# Predictions of a model fitted to DFT

Calculations on Sn3In2Si2 in P-1 with ML-r²SCAN yield an estimated band gap of 0.00 eV.